| crystal | symmetry | method | spectral width of the indefinite-permittivity range [eV] |
|---|---|---|---|
| Ga$_{2}$Ir$_{9}$Pd$_{2}$Rh$_{3}$ | P6$_{3}$/mcm | ML-r²SCAN | 0.000 |